Machine-learning estimates, not calculations

At the surrogate r²SCAN+rVV10 level, LaMg(100)/Ti<sub>2</sub>C(100) shows an interface separation energy of 1.87 J/m². At the surrogate r²SCAN+rVV10 level, I-42d CdSiAs2(101) on Pm-3m BaZrO3(100) shows an interface separation energy of 0.5 J/m². According to surrogate r²SCAN+rVV10, P-62m TaN(10-10) on P42/nmc HfO2(001) (remark: this method failed a lab check: work of separation) has an interface separation energy of 2.6 J/m². According to surrogate r²SCAN+rVV10, TbHg(110)/Sc<sub>2</sub>C(0001) has an interface separation energy of 2.24 J/m². At the surrogate r²SCAN+rVV10 level, LuRh<sub>2</sub>(110)/ZrB<sub>2</sub>(11-20) shows an interface separation energy of 4.76 J/m². At the surrogate r²SCAN+rVV10 level, MgAg(111)/SnSe(100) (Pnma) (remark: this method failed a lab check: work of separation) shows an interface separation energy of 0.91 J/m². At the surrogate r²SCAN+rVV10 level, SnTe(100)/LiF(100) shows an interface separation energy of 0.23 J/m². At the surrogate r²SCAN+rVV10 level, P63/mmc ZrNi3(0001) on Cmc21 Ge2ON2(010) (remark: this method failed a lab check: work of separation) shows an interface separation energy of 3.29 J/m². At the surrogate r²SCAN+rVV10 level, NaRhO<sub>2</sub>(10-14)/KInTe<sub>2</sub>(211) shows an interface separation energy of 0.87 J/m². According to surrogate r²SCAN+rVV10, BaMg<sub>2</sub>Bi<sub>2</sub>(10-11)/CuSbS<sub>2</sub>(001) has an interface separation energy of 0.56 J/m². At the surrogate r²SCAN+rVV10 level, AgScSe<sub>2</sub>(0001)/ZnO(0001)A shows an interface separation energy of 1.35 J/m². At the surrogate r²SCAN+rVV10 level, the TiAl-terminated antiperovskite-structured Ti<sub>3</sub>AlC(001)/CoAl(110) interface (remark: this method has passed no lab check, and failed one on pairs that react) shows a work of interfacial separation per unit area of 3.46 J/m².